Estimated by a model fitted to DFT

Crystal, Symmetry, Case, Method, Result
SiC, -, "0 state of C-site Bi with an adjacent C vacancy, 4H", ML-predicted r2SCAN, long-range migration barrier 5.43 eV
ZnTe, -, "+1 state of mobile interstitial H, zinc-blende", ML-predicted r2SCAN, activation energy for migration 0.53 eV
ZrO2, P42/nmc, "Ge atom at an interstitial site with charge +4, tetragonal", ML-estimated r2SCAN, migration barrier 2.42 eV